| Crystal | Functional | Remark | Electron barrier from the first layer into the second [eV] |
|---|---|---|---|
| interface of Al0.125Ga0.875Sb with In0.125Al0.875As0.125Sb0.875, pseudomorphic on AlAs(001) | ML-HSE06 + spin-orbit coupling | this method failed a lab check | -0.19 |
| interface of Al0.8125Ga0.1875P with AlAs0.8125P0.1875, pseudomorphic on GaAs(001) | ML-HSE06 + spin-orbit coupling | this method failed a lab check | 0.26 |
| Al0.5625Ga0.4375As/GaAs0.8125Sb0.1875 on In0.05Ga0.95As(001) | ML-HSE06 + spin-orbit coupling | this method failed a lab check | -0.36 |
| interface of In0.625Al0.375Sb with In0.6875Al0.3125As0.5625Sb0.4375, pseudomorphic on AlSb(110) | ML-HSE06 + spin-orbit coupling | this method failed a lab check | -0.62 |
| interface of In0.375Al0.625P0.25Sb0.75 with AlAs0.125Sb0.875, pseudomorphic on In0.75Al0.25As(001) | ML-HSE06 + spin-orbit coupling | this method failed a lab check | -0.01 |
| interface of AlAs0.9375P0.0625 with In0.875Al0.125P, pseudomorphic on Al0.6875Ga0.3125As(110) | ML-HSE06 + spin-orbit coupling | this method failed a lab check | -0.10 |
| interface of GaSb with MgSe0.6875Te0.3125, pseudomorphic on InAs(110) | ML-HSE06 + spin-orbit coupling | this method failed a lab check | 0.28 |
| interface of AlAs0.3125P0.6875 with In0.1875Al0.6875Ga0.125P, pseudomorphic on GaAs0.6P0.4(001) | ML-HSE06 + spin-orbit coupling | this method failed a lab check | 0.12 |
| AlAs0.4375Sb0.5625/In0.6875Ga0.3125As0.5625Sb0.4375 on InP(001) | ML-HSE06 + spin-orbit coupling | this method failed a lab check | -0.74 |
| In0.3125Ga0.6875P/GaAs0.5625P0.4375 on Si0.75Ge0.25(001) | ML-HSE06 + spin-orbit coupling | this method failed a lab check | 0.05 |
| interface of Si0.46875Ge0.53125 with In0.5Al0.5As, pseudomorphic on InP(110) | ML-HSE06 + spin-orbit coupling | this method failed a lab check | 0.45 |
| interface of In0.625Ga0.375As0.6875P0.3125 with In0.875Al0.125P, pseudomorphic on GaAs(110) | ML-HSE06 + spin-orbit coupling | this method failed a lab check | 0.28 |
| GaAs0.4375Sb0.5625/AlAs0.4375Sb0.5625 on InAs(001) | ML-HSE06 + spin-orbit coupling | this method failed a lab check | 0.55 |
| interface of In0.1875Ga0.8125Sb with GaAs0.25Sb0.75, pseudomorphic on AlSb(001) | ML-HSE06 + spin-orbit coupling | this method failed a lab check | -0.20 |
| interface of In0.875Ga0.125As0.25P0.75 with Al0.9375Ga0.0625As0.75P0.25, pseudomorphic on InP(001) | ML-HSE06 + spin-orbit coupling | this method failed a lab check | 0.32 |
| interface of In0.1875Al0.6875Ga0.125N with In0.25Ga0.75N, pseudomorphic on GaN(0001) | ML-HSE06 + spin-orbit coupling | this method failed a lab check | -0.89 |